{"formula": "LiGaBr3", "sg": "P21/m", "case": "at 300 K", "xc": "ML-r2SCAN+rVV10", "percent 4-phonon contribution to τ⁻¹ of heat-carrying phonons": 16.7}